Machine-learning estimates for materials that may not exist (not simulated directly).

[ML-HSE] ZnBeBPN4 (space group I-4, tetragonal): predicted band gap = 4.95 eV